B1 Hf1 Rh3 (space group Pm-3m) was studied in ML-r2SCAN meta-GGA, where its largest phonon frequency in the Brillouin zone equals 711 cm⁻¹.
tetragonal Sr$_{2}$CaWO$_{6}$ was studied in ML-r2SCAN meta-GGA, where its largest phonon frequency in the Brillouin zone equals 827 cm⁻¹.
Within ML-r2SCAN meta-GGA, K4Ba3As4 (space group Immm) is found to have a largest phonon frequency in the Brillouin zone of 197 cm⁻¹.
Sc2MnTe2Ru (space group P21/c) was studied in ML-r2SCAN meta-GGA, where its largest phonon frequency in the Brillouin zone equals 266 cm⁻¹.
Gd1 Hg1 Te2 (space group R-3m) was studied in ML-r²SCAN+rVV10, where its largest phonon frequency in the Brillouin zone equals 163 cm⁻¹.
Ag2 Al1 B1 Se4 (space group P-1) was studied in ML-r²SCAN+rVV10, where its largest phonon frequency in the Brillouin zone equals 585 cm⁻¹.
Within ML-r²SCAN+rVV10, H1 K1 P1 Rb1 (space group P3m1) is found to have a largest phonon frequency in the Brillouin zone of 2256 cm⁻¹.
Within ML-r2SCAN meta-GGA, As1 Ho1 O12 P3 Rb1 (space group C2/c) is found to have a largest phonon frequency in the Brillouin zone of 1268 cm⁻¹.
Co2NbO6 (space group P42/mnm) was studied in ML-r2SCAN meta-GGA, where its largest phonon frequency in the Brillouin zone equals 816 cm⁻¹.
In3GaAg12Cl6F18 (space group P21/c) was studied in ML-r2SCAN meta-GGA, where its largest phonon frequency in the Brillouin zone equals 525 cm⁻¹.
Within ML-r2SCAN meta-GGA, C4 Sc7 Si6 Zr2 (space group I2$_{1}$2$_{1}$2$_{1}$) is found to have a largest phonon frequency in the Brillouin zone of 658 cm⁻¹.
BeZnBi4S8 (space group Fd-3m) was studied in ML-r2SCAN meta-GGA, where its largest phonon frequency in the Brillouin zone equals 488 cm⁻¹.